Estimated by a model fitted to DFT

1. wurtzite ZnO in P63mc, Mg on Zn's site next to Zr on Zn's site: ML-predicted hybrid DFT (HSE06) binding energy (positive if they attract) (Fermi level at the conduction band's bottom) 0.02 eV
2. HfO2 in Pca21, Mn on Hf's site next to Ti on Hf's site: estimated hybrid DFT (HSE06) binding energy (positive if they attract) (Fermi level at mid-gap) 0.2 eV
3. diamond (carbon), Lu on a lattice site complexed with P on a lattice site (Lu_C–P_C): ML-predicted hybrid DFT (HSE06) binding energy (positive if they attract) (Fermi level at the conduction band's bottom) -0.29 eV
4. monoclinic zirconium oxide, P-for-O substitution complexed with a Fe interstitial (P_O–Feᵢ): surrogate hybrid DFT (HSE06) binding energy (positive if they attract) (P_O(-1) + Fe_i(+1) → P_O–Fe_i(0)) 0.76 eV
5. 4H-carborundum, vanadium-for-Si substitution complexed with a Mn interstitial: ML-estimated hybrid DFT (HSE06) binding energy (positive if they attract) (between neutral defects) 1.76 eV
6. bixbyite indium sesquioxide, missing O atom complexed with a K interstitial (V_O–Kᵢ): ML-hybrid DFT (HSE06) binding energy (positive if they attract) (between neutral defects) -0.03 eV
7. diamond cubic elemental silicon, Ag on a lattice site complexed with a Ni interstitial (Ag_Si–Niᵢ): ML-estimated hybrid DFT (HSE06) binding energy (positive if they attract) (Ag_Si(-1) + Ni_i(0) → Ag_Si–Ni_i(-1)) 0.9 eV
8. molybdenite (molybdenum(IV) sulfide) in P6₃/mmc, hexagonal, Cu interstitial complexed with a H interstitial (Cuᵢ–Hᵢ): estimated hybrid DFT (HSE06) binding energy (positive if they attract) (Cu_i(+1) + H_i(+1) → Cu_i–H_i(+2)) -0.27 eV
9. zinc-blende InP in F-43m, Ga on In's site next to interstitial Co: surrogate hybrid DFT (HSE06) binding energy (positive if they attract) (Fermi level at the valence band's top) 0.12 eV
10. β-gallia, Fe-for-Ga substitution complexed with a Hf-for-Ga substitution (Fe_Ga–Hf_Ga): surrogate hybrid DFT (HSE06) binding energy (positive if they attract) (Fe_Ga(-1) + Hf_Ga(+1) → Fe_Ga–Hf_Ga(0)) 0.61 eV
11. diamond-cubic germanium in Fd3̄m, cubic, Bi on a lattice site complexed with an O interstitial (Bi_Ge–Oᵢ): estimated hybrid DFT (HSE06) binding energy (positive if they attract) (Fermi level at the valence band's top) 0.01 eV
12. α-aluminium oxide, Fe-for-Al substitution complexed with a Zn-for-Al substitution (Fe_Al–Zn_Al): surrogate hybrid DFT (HSE06) binding energy (positive if they attract) (between neutral defects) 0.78 eV
13. α-gallium(III) nitride, Ga-on-N antisite complexed with a Ga interstitial (Ga_N–Gaᵢ): ML-predicted hybrid DFT (HSE06) binding energy (positive if they attract) (between neutral defects) 3.43 eV